Sc3GaAl2Mo2Se13 (P312, no. 149), (2-1-12) slab by ML-r²SCAN+rVV10 -> ionization energy 5.4 eV
Cs2AgP (Cmcm), (011) surface by ML-r²SCAN+rVV10 -> ionization energy 1.8 eV